These calculated values have been blurred a little, so none is exact.

For a substitutional Ge impurity (Al or Ga site) at the AlAs/GaAs(001) interface (1.56×10¹⁴ cm⁻²), we find the approximate r²SCAN partitioning energy (bulk AlAs minus bulk GaAs) to be about -0.06 eV.
The (2-/0) charge transition level above the VBM that approximate HSE assigns to the Na–B complex (Na_i–B_Si) in α-quartz silicon dioxide (remark: the host may rearrange around B_Si–Na_i(-2); some electrons of B_Si–Na_i(-2) may be the host's own) is 7.57 eV.
Entry for the Mo Σ5(310) grain boundary with O at interstitial site 1: approximate r²SCAN segregation energy per defect = about -1.8 eV.
If you need the 3D migration energy barrier Em for As migration by the interstitial mechanism in ZnSe (F-43m, zinc-blende, charge +1), approximate r²SCAN gives 0.9 eV.
The approximate r²SCAN+rVV10 with HSE06 band edges data give the φBn for fluorite-type NiSi2 (111) on a trirutile MgSb2O6 (001) substrate (remark: this method failed a lab check: a barrier's change between two metals on one substrate) as -0.36 eV.
Based on approximate r²SCAN+rVV10 with HSE06 band edges, the Ev(Rb2PtC2) - Ev(AlGaAs2) for P-3m1 Rb2PtC2(10-10) on P-4m2 AlGaAs2(100) [zincblende (110)] is estimated at 1.49 eV.
Applied to In_Ge or In_Si at the Ge/Si(111) interface (1.95×10¹⁴ cm⁻²), approximate r²SCAN gives the energy change on moving the solute from the main interface site to a substitutional site in the 6th Si atomic layer as about 0.4 eV.
For the (-/0) charge transition level above the VBM of a defect pair of vanadium replacing Si and P replacing C in 4H-silicon carbide (P63mc, No. 186) (remark: at or just beyond a band edge in HSE06), approximate r²SCAN yields about 2.94 eV.
The approximate PBE0 functional places the (-/0) charge transition level above the VBM for the vacancy–Mg complex (V_In–Mg_In) in c-indium sesquioxide at 2.05 eV.
The approximate HSE value of the (+/2+) charge transition level below the CBM for Ca on Al's site next to Ti on Al's site in α-Al2O3 (R-3c) is 7.7 eV.
Modelling S on O's site next to a vacancy of Ga in beta-Ga2O3 (C2/m) (remark: S_O–v_Ga can rearrange into a lower defect) with approximate HSE, one finds that the metastable (2-/-) charge transition level below the CBM is about 0.7 eV.
The approximate r²SCAN number for the binding energy of the complex (Al_Hf^{-} + Mg_Hf^{2-} -> (Al_Hf-Mg_Hf)^{3-}, positive if bound) of Al on Hf's site next to Mg on Hf's site in HfO2 (Pca21) is about -0.44 eV.
As for As interstitial migration in gallia (C2/m, No. 12, β-phase, 5+ charge state) (remark: r2SCAN's barrier changed by +0.31 eV from the smaller supercell to the larger, so it may not be converged in the cell's size; In r2SCAN a form with the displaced host atom further from the guest, or the host further rearranged, lies up to 0.4 eV below the lowest compact form), the energy barrier for migration along [0 0 1] with approximate r²SCAN comes out at 1.10 eV.
The approximate r²SCAN+rVV10 unrelaxed W_sep for 1L SnS2 on an Au (111) electrode is about 0.37 J m⁻².
